Machine-learning estimates, not calculations

ML-predicted HSE06 gives a complex of fluorine replacing oxygen and vanadium in an interstitial position in ferroelectric orthorhombic HfO2 (remark: shallow levels aren't counted) a (-3/-4) transition level above the valence band of 5.85 eV.